A fitted model's guesses for real and hypothetical materials (not simulated directly).

a-Hf₀.₄₄Y₀.₂₉B₀.₂₇Ox; ML-r2SCAN+rVV10 (remark: a learned potential made the glass); formation energy per atom -3.5 eV per atom
amorphous Nb61Si39 oxynitride with 48% N; ML-r2SCAN+rVV10 (remark: a learned potential made the glass); formation energy per atom -2.0 eV per atom
a-Sn₀.₄₈Mg₀.₂In₀.₁₆Si₀.₁₆Ox; ML-r2SCAN+rVV10 (remark: a learned potential made the glass); formation energy per atom -2.1 eV per atom
amorphous Co67P24B4Zr5; ML-DFT (r2SCAN) (remark: a learned potential made the glass); formation energy per atom -0.3 eV per atom